Compound  Method  Work of adhesion W_adh for rigid separation [J m-2]
monolayer MoS2 on Ti3C2Cl2  ML-r2SCAN+rVV10  0.29
Re(10-10)–monolayer h-BN interface  ML-r2SCAN+rVV10  0.72